a-Fe0.6Ni0.28Pd0.12 | ML-r2SCAN (remark: a learned potential made the glass; the modulus is about 15% above a fully relaxed glass's) | elastic modulus 129 GPa
Ta14Ti28Hg7Sb5Au8 (P-43m, cubic) | ML-r2SCAN+rVV10 | modulus of elasticity in shear 68 GPa
LaGa0.25Sc0.75O3–PbSn0.75Ti0.25O3 heterointerface, pseudomorphic on KTaO3(001) | an ML model of a dielectric-dependent hybrid + SOC (remark: this method failed a lab check) | valence band offset E_v(LaGa0.25Sc0.75O3) − E_v(PbSn0.75Ti0.25O3) -0.69 eV
GdLiTe2 (R-3m, rhombohedral) | ML-r2SCAN | predicted energy band gap 1.29 eV